Machine-learning estimates for known or invented materials (not calculations):

Calculations on the GaAs0.875P0.125/In0.5625Al0.4375As heterojunction, coherently strained to (001)-oriented GaAs with ML-HSE06 + spin-orbit coupling (remark: this method failed a lab check) yield a hole barrier from the first layer into the second of 0.00 eV.